Estimates from a network trained on simulations.

Compound, Symmetry, Case, Method, Remark, Result
glassy HfO2-Al2O3-Ga2O3 (molar ratio 71:26.5:2.6), -, -, ML-r2SCAN+rVV10, a learned potential made the glass, formation energy -3.5 eV per atom
SiAsTe3, "R-3, No. 148", 300 K, ML-r2SCAN+rVV10, -, lattice thermal conductivity without isotope scattering 1.5 W/m·K
In0.125Al0.625Ga0.25N/AlGaN (Al content 31.25%) on a (0001) GaN substrate, -, -, ML-HSE06 + SOC, this method failed a lab check, valence-band offset (In0.125Al0.625Ga0.25N minus Al0.3125Ga0.6875N) -0.1 eV
Ga7BiSe20, "Cm, No. 8", -, ML-r2SCAN, -, shear modulus μ 11 GPa
CrB on CdSe(10-10), -, -, ML-r2SCAN, -, interface energy 2.2 J/m²
In0.1875Ga0.8125As0.6875Sb0.3125/In0.375Ga0.625As on InP(001), -, -, ML-HSE06 + SOC, this method failed a lab check, conduction-band offset (In0.375Ga0.625As minus In0.1875Ga0.8125As0.6875Sb0.3125) -0.2 eV
BaSe2As2, "C2/m, No. 12", -, ML-r2SCAN, -, estimated energy band gap 0.4 eV
Re in the Cu matrix (T = 850 K), -, -, ML-r2SCAN, -, grain boundary segregation free energy -0.3 eV
Zr3W on amorphous Al2O3 with 2 O/nm² between them, -, -, ML-r2SCAN, a learned potential made the glass, unrelaxed work of separation 3.3 J/m²
GeSn (Sn content 9.375%)/GaSb on a (001) InP substrate, -, -, ML-HSE06 + SOC, this method failed a lab check, conduction-band offset (GaSb minus Ge0.90625Sn0.09375) 0.7 eV
PtZn on a Si(110) substrate, -, -, ML-r2SCAN with HSE06 band edges, this method failed a lab check, n-SBH 0.6 eV
TaAgBr6, "P21/c, No. 14", -, ML-r2SCAN+rVV10, -, shear modulus μ 8 GPa
Cu3V9Ta10O49(100) surface, "Fdd2, No. 43", -, ML-r2SCAN+U, -, ionization energy 6.3 eV
Bi2GaK3(110) surface, "I-42d, No. 122", -, ML-r2SCAN+rVV10, -, ionization energy 2.8 eV
glassy SiO2-In2O3 (molar ratio 81.7:18.3), -, -, ML-r2SCAN, a learned potential made the glass, low-frequency dielectric constant 6.7
BeBa2TeO6, "Fm-3m, No. 225", -, ML-r2SCAN, -, electronic contribution to the dielectric constant 4.0
Ag(110)/monolayer MoSe2, -, -, ML-r2SCAN+rVV10 with HSE06 band edges, this method failed a lab check, n-SBH 0.4 eV
Co2U3Si7, "R3, No. 146", -, ML-r2SCAN, -, bulk resistivity at room temperature 128 μΩ cm
glassy As39Sb30Te20Se11, -, -, ML-r2SCAN+D3, a learned potential made the glass, formation energy 0.0 eV per atom
NdO2H2Br, "P21/m, No. 11", -, ML-r2SCAN, 4f levels left out, estimated energy band gap 4.7 eV
VGe2 on an InAlAs2(110) substrate, -, -, ML-r2SCAN with HSE06 band edges, this method failed a lab check, n-SBH 0.5 eV
Tb6In2As3P2Pd3S3, "C2/m, No. 12", -, ML-r2SCAN, -, E_form -1.5 eV per atom
BaMnAl5, R3, -, ML-r2SCAN, -, shear modulus μ 39 GPa
ZnTe/Al0.6875Ga0.3125P0.1875Sb0.8125 on a (001) GaAs0.4375Sb0.5625 substrate, -, -, ML-HSE06 + SOC, this method failed a lab check, valence-band offset (ZnTe minus Al0.6875Ga0.3125P0.1875Sb0.8125) -0.3 eV